Neural-network predictions for possibly hypothetical materials

[ML-r²SCAN] hexagonal ordered Si2Te0.5S0.5 (#194), (0001) slab: surface energy per unit area = 0.1 J/m²
[ML-r²SCAN] Li8Al7GaPt8 (P42/ncm), (112) surface: surface energy per unit area = 1.1 J/m²
[ML-r²SCAN] cubic Ta7Os (#225), (110) slab: surface energy per unit area = 2.8 J/m²
[ML-r²SCAN] CaMnN2 (I-42d), (102) surface: surface energy per unit area = 1.1 J/m²